Compound & Symmetry & Theory & Result \\
\hline
rhombohedral ZrNiIrLa & R3m & ML-r2SCAN & rms Fermi velocity 4.25 ×10⁵ m/s \\
orthorhombic Ga$_{4}$AuRhY$_{2}$ & Amm2 & ML-r2SCAN & elastic constant (C44) 43.7 GPa \\